amorphous Zr82Ga12Te6 oxynitride with 50% N
functional: ML-r²SCAN+rVV10
remark: a learned potential made the glass
E-modulus: 141 GPa

Fe-Co-B glass (16 at.% Co and 16 at.% B, balance Fe)
functional: ML-r²SCAN
remark: a learned potential made the glass; the modulus is about 15% above a fully relaxed glass's
E-modulus: 168 GPa

amorphous GeYTiON (30.6 at.% Ge, 7.9 at.% Y, 2.9 at.% Ti, 18.2 at.% O and 40.4 at.% N)
functional: ML-r²SCAN+rVV10
remark: a learned potential made the glass
E-modulus: 123 GPa

amorphous Ni74Si23Co3
functional: ML-r²SCAN
remark: a learned potential made the glass; the modulus is about 15% above a fully relaxed glass's
E-modulus: 130 GPa

amorphous C51B49 at 2.501 g/cm³
functional: ML-r²SCAN+rVV10
remark: a learned potential made the glass
E-modulus: 344 GPa

amorphous Se-Ag-Si (26 at.% Ag and 18 at.% Si, balance Se)
functional: ML-r²SCAN+rVV10
remark: a learned potential made the glass
E-modulus: 27.6 GPa

amorphous N-Si-Co (33 at.% Si and 28 at.% Co, balance N, 2.584 g/cc)
functional: ML-r²SCAN+rVV10
remark: a learned potential made the glass
E-modulus: 199 GPa

amorphous indium zirconium aluminum oxide (In0.86Zr0.07Al0.07O1.535)
functional: ML-r²SCAN+rVV10
remark: a learned potential made the glass
E-modulus: 111 GPa

amorphous Zr-Te-Si-O (cation ratio Zr:Te:Si = 48:37:15)
functional: ML-r²SCAN+rVV10
remark: a learned potential made the glass
E-modulus: 73 GPa

amorphous In68Pt21Sn11 oxide
functional: ML-r²SCAN+rVV10
remark: a learned potential made the glass
E-modulus: 106 GPa

amorphous lanthanum tellurium aluminum oxide (Te/(La+Te+Al) = 0.24, Al/(La+Te+Al) = 0.08)
functional: ML-r²SCAN+rVV10
remark: a learned potential made the glass
E-modulus: 66 GPa

amorphous Te-Hf-As (30 at.% Hf and 22 at.% As, balance Te)
functional: ML-r²SCAN+rVV10
remark: a learned potential made the glass
E-modulus: 36.5 GPa